Surrogate-model predictions for known or invented materials (not first-principles results):

With ML-r2SCAN meta-GGA, we obtain for the Hf2Ni/AlGaN2(0001) metal-semiconductor junction an interfacial energy γ of -1.52 J m-2.
Calculations on the NiSi2/CdS(0001) metal-semiconductor junction with ML-r2SCAN meta-GGA yield an interfacial energy γ of 0.79 J m-2.
Calculations on the BiOCl(001)/δ-NbN(100) interface with ML-r2SCAN+rVV10 (remark: this method failed a lab check) yield an ideal work of separation (W_sep) of 0.67 J m-2.
Calculations on AgAuCe2K2Se6 (space group P2_1, monoclinic) with ML-r2SCAN+rVV10 yield a hole effective mass of 2.65 m_0.
Calculations on amorphous Be0.7Ti0.3O1.3 on GaN with ML-r2SCAN with hybrid band edges (remark: a learned potential made the glass; this method failed a lab check) yield a ΔE_c (insulator relative to the semiconductor) of 1.26 eV.
With ML-r2SCAN+U+rVV10, we obtain for the Ba2CrMoNiO11Sc2 (01-18) surface (space group R3m, rhombohedral) an ionization energy of 5.09 eV.
With ML-r2SCAN+rVV10, we obtain for Au2K2Te4Ti (space group I222, orthorhombic) a m_e* of 1.19 m_0.
With ML-HSE06 hybrid DFT, we obtain for ordered Ba3.5Sr3.5Os4S19 (space group P31m, trigonal) a predicted energy gap of 1.20 eV.